Estimated by a model fitted to DFT

## α-Ge, nearest-neighbour pair of Cl at a site normally held by Ge and the Ga_Ge substitutional defect
ML-estimated HSE06 results
binding energy (Fermi level at the conduction band's bottom): 0.81 eV

## wurtzite BeO, Ga_O substitution beside B in place of one Be atom
surrogate HSE06 results
binding energy evaluated at the valence band's top: -0.74 eV

## wurtzite GaN, first-neighbour pair formed by Nb at a site normally held by Ga and a single Ga atom replacing N
estimated HSE06 results
remark: shallow levels aren't counted
+2/+1 transition level relative to the CBM (downward): 1.78 eV

## HfZrO4, diffusing Mn interstitials in charge state +1, ordered ferroelectric
ML-r2SCAN results
migration barrier: 2.06 eV

## CuAu-I ordered InGaAs2, Mn occupying one Ga site and a single Y atom replacing Ga side by side, an ordered alloy
ML-predicted HSE06 results
remark: shallow levels aren't counted
(0/-1) level measured from the valence band maximum: 0.21 eV

## zinc-blende ZnS, nearest-neighbor pair of a Te_S substitution and Cl substituting for S
ML-estimated HSE06 results
binding energy evaluated at the conduction band's bottom: 0.07 eV

## diamond, Al on C's site next to In on C's site
ML-estimated HSE06 results
charge-conserving binding energy for Al_C(0) + In_C(+1) → Al_C–In_C(+1): 4.33 eV

## NiSi, F in interstitial configuration, orthorhombic
ML-predicted r2SCAN results
hopping barrier for long-range diffusion: 0.74 eV